Approximate values: calculated results with some random noise added.

Approximate r2SCAN meta-GGA predicts the metastable (+1/+2) CTL above the VBM for Sr on Hf's site next to Sr on Hf's site in HfO2 (Pca21) (remark: the host may rearrange around Sr_Hf–Sr_Hf(+2)) to be -0.2 eV.
Result for Ca on top of ZnO(0001) (remark: this method failed its lab check), approximate r²SCAN with HSE06 band edges level, φBn: 0.21 eV.
For a system consisting of diffusion of Al-site Si via Al vacancies in rhombohedral aluminium oxide (Al2O3) (R-3c, No. 167, corundum, q=-2), the approximate r2SCAN meta-GGA upper bound on the 3D migration barrier is about 3.1 eV.
The Eb for neutral defects (positive means attraction) obtained with approximate HSE06 hybrid DFT for the Mg-vacancy pair (MgB–VN) in h-boron nitride is 6.2 eV.
Note that the approximate r2SCAN meta-GGA energy barrier for migration within the (0 0 1) plane for diffusion of S-site N via S vacancies in hexagonal tungsten disulphide (WS2) (P63/mmc, No. 194, bulk 2H, q=+1) is about 3.93 eV.
Evaluating the conduction-band edge of InSe above that of Au2O3 for P-6m2 InSe(0001) on Fdd2 Au2O3(010) with approximate r²SCAN+rVV10 with HSE06 band edges gives about -0.36 eV.
Modelling Al for Si in the film (site 5, with 6 Ti and 2 Si as neighbours) at a contact of amorphous Ti0.50Si0.50 on Si, sample 6 with approximate HSE06 + SOC, one finds that the dopant segregation energy referenced to the bulk is about -0.7 eV.
Method: approximate HSE06 hybrid DFT; property: (+1/+2) CTL above the VBM; structure: F on O's site next to Hf on Al's site in rhombohedral LaAlO3 (R-3c); value: about 4.88 eV.
